Within ML-DFT-r2SCAN, ZnSnOC in Pca2_1, No. 29 is found to have an electronic part of the relative permittivity at the r²SCAN level of 7.14.